{"formula": "Ga(SO₄)(OH)", "sg": "#15", "case": "(10-1) face", "xc": "ML-DFT-r2SCAN", "ionization energy [eV]": 8.22}
{"formula": "CsZrTlTe3", "sg": "C2/m", "case": "(100) surface", "xc": "ML-DFT-r2SCAN", "ionization energy [eV]": 3.88}
{"formula": "BTaO₄", "sg": "#13", "case": "(11-1) face", "xc": "ML-DFT-r2SCAN", "ionization energy [eV]": 7.76}
{"formula": "ordered BaSe₀.₇₅S₀.₂₅", "sg": "#160", "case": "(11-20) face", "xc": "ML-r2SCAN+rVV10", "ionization energy [eV]": 4.48}
{"formula": "AgNi₂AuO₄", "sg": "#12", "case": "(100) face", "xc": "ML-DFT-r2SCAN", "ionization energy [eV]": 4.96}
{"formula": "ZnTiGeO5", "sg": "P21/m", "case": "(011) surface", "xc": "ML-DFT-r2SCAN", "ionization energy [eV]": 7.29}
{"formula": "AlS", "sg": "#58", "case": "(010) face", "xc": "ML-r2SCAN+rVV10", "ionization energy [eV]": 6.29}
{"formula": "ordered MgTe₀.₇₅S₀.₂₅", "sg": "#31", "case": "(010) face", "xc": "ML-r2SCAN+rVV10", "ionization energy [eV]": 6.16}
{"formula": "KSbTe₂", "sg": "#15", "case": "(001) face", "xc": "ML-DFT-r2SCAN", "ionization energy [eV]": 4.65}
{"formula": "BaSrCaH₆", "sg": "#122", "case": "(102) face", "xc": "ML-DFT-r2SCAN", "ionization energy [eV]": 4.73}
{"formula": "TlSn2VF8", "sg": "P-1", "case": "(01-2) surface", "xc": "ML-DFT-r2SCAN", "ionization energy [eV]": 5.26}
{"formula": "Zn₂HfO₄", "sg": "#91", "case": "(100) face", "xc": "ML-DFT-r2SCAN", "ionization energy [eV]": 6.09}
{"formula": "CuFeO₂", "sg": "#194", "case": "(10-10) face", "xc": "ML-DFT-r2SCAN", "ionization energy [eV]": 5.06}
{"formula": "SrMnO₂", "sg": "#166", "case": "(10-14) face", "xc": "ML-r2SCAN+U", "ionization energy [eV]": 3.03}
{"formula": "LiMg₂AlO₄", "sg": "#65", "case": "(021) face", "xc": "ML-r2SCAN+rVV10", "ionization energy [eV]": 5.55}
{"formula": "Ag₃CrO₄Cl", "sg": "#129", "case": "(001) face", "xc": "ML-DFT-r2SCAN", "ionization energy [eV]": 6.55}
{"formula": "CuCd4O5", "sg": "P21/m", "case": "(10-2) surface", "xc": "ML-DFT-r2SCAN", "ionization energy [eV]": 4.70}
{"formula": "Ba₃SrSb₂O₉", "sg": "#164", "case": "(10-11) face", "xc": "ML-DFT-r2SCAN", "ionization energy [eV]": 4.01}
{"formula": "K2WO3(SeO3)", "sg": "Pnma", "case": "(001) surface", "xc": "ML-DFT-r2SCAN", "ionization energy [eV]": 6.06}
{"formula": "LuHfNbN₄", "sg": "#14", "case": "(102) face", "xc": "ML-DFT-r2SCAN", "ionization energy [eV]": 4.31}
{"formula": "Li₃Nd₂(BS₃)₃", "sg": "#14", "case": "(100) face", "xc": "ML-r2SCAN+rVV10", "remark": "4f levels left out", "ionization energy [eV]": 5.82}
{"formula": "CuHg₂YS₄", "sg": "#121", "case": "(001) face", "xc": "ML-r2SCAN+rVV10", "ionization energy [eV]": 5.54}
{"formula": "Ge₄BiB₃O₁₄", "sg": "#5", "case": "(10-2) face", "xc": "ML-DFT-r2SCAN", "ionization energy [eV]": 7.39}
{"formula": "MnPdTeO₆", "sg": "#149", "case": "(0001) face", "xc": "ML-r2SCAN+U", "ionization energy [eV]": 6.83}